Machine-learning estimates, not calculations

P6/mmm TiB2(0001) on P42/mnm MgF2(101) was studied in estimated r²SCAN+rVV10 (remark: this method failed a lab check: work of separation), where its work of separation equals 1.55 J/m².
Within estimated r²SCAN+rVV10, the CuFeO2(01-12)/monoclinic Ga2O3(100) interface is found to have a work of separation of 1.69 J/m².